Within ML-r²SCAN+rVV10, glassy SiO2–B2O3–PbO–Al2O3 (59.9 mol% SiO2, 12 mol% B2O3, 20.4 mol% PbO, 7.8 mol% Al2O3) (remark: a learned potential made the glass) is found to have a per-atom formation energy of -2.71 eV atom⁻¹.